A fitted model's guesses (not simulated directly).

Formula  Space group  Case  Theory  Remark  (+1/0) donor level above the valence band [eV]
YLuO3  No. 185  Lu_{Y} defect  ML-r2SCAN with HSE06 band edges  further charges may be stable  0.57
orthorhombic Zr3N4  -  Ta_{Zr} defect  ML-r2SCAN with HSE06 band edges  further charges may be stable  2.02